Estimates, from a fitted model

# ML-estimated linear thermal expansion coefficient [10⁻⁶ K⁻¹]; ML-estimated tensile modulus [gigapascals]
YIn3S6 is 12.3 71
EuCu2Si0.9Ge1.1 is 14.9 123
cubic TiW2O8 (P213) is -8.4 89
Cr3N is 9.6 309
Li2Si2S5 is 13.7 41.0
TbLiSi is 12.9 116
Rh4AlLiO8 is 8.2 160
NbLuBa2O6 is 7.5 222
orthorhombic As0.8Ca3NSb0.2 (Pnma) is 12.7 116
ZrY2O5 is 8.7 199
Zr2NO is 8.6 297
Cs3P is 37.9 13.6
Ni2LaS2 is 15.8 113
Cu3Sr2As2O2 is 17.5 100
Eu2VHO5 is 10.3 120
monoclinic Cs3Si0.2As0.8P3Se9 (P21/c) is 28.9 16.7
CeHo2Tl6 is 19.0 61
Ir0.79Re0.21 is 5.6 579
KErW2O8 is 10.1 99
NiInNb2 is 9.8 172
PtCuS2 is 7.5 83
SbO3H3 is 21.7 30.8
Pt0.35Ir0.65 is 6.9 411
Bi0.8As0.2 is 13.3 42.8
MnAu2Sb is 17.7 49.8
PPbS is 14.5 56
orthorhombic Pt2MgO5 (Cmcm) is 7.4 188
tetragonal LiHo0.08Y0.92F4 (I41/a) is 12.3 92
AlNaGe3O8 is 8.2 99
Fe1.9Rh0.1 is 11.6 198
Ca5Ir2 is 18.4 51